Estimated by a model fitted to DFT

ML-estimated HSE06 hybrid DFT run on diamond-cubic Ge in Fd-3m, Pt on Ge's site next to interstitial Cr finished: complex binding energy ((Pt(Ge)-Cr(i)) (q = +1) formed from Pt(Ge) (q = 0) + Cr(i) (q = +1), energy released on pairing) = 1.02 eV
ML-estimated HSE06 hybrid DFT run on β-silicon nitride in P63/m, interstitial potassium neighboring tantalum substituting for silicon finished: complex binding energy ((Ta(Si)-K(i)) (q = +1) formed from Ta(Si) (q = 0) + K(i) (q = +1), energy released on pairing) = 0.44 eV
estimated HSE06 hybrid DFT run on wurtzite AlN in P63mc, Fe on Al's site next to La on Al's site finished: complex binding energy ((Fe(Al)-La(Al)) (q = +1) formed from Fe(Al) (q = 0) + La(Al) (q = +1), energy released on pairing) = 0.49 eV
ML-HSE06 hybrid DFT run on monoclinic HfO2 in P21/c, interstitial H next to interstitial Li finished: complex binding energy (Fermi level at the host's own trapped hole's level, energy released on pairing) = -0.09 eV